crystal  space group  functional  average interband ε₂ between 800 and 2500 nm
Ba3Pd4In2  C2/m  ML-DFT (r2SCAN)  28.5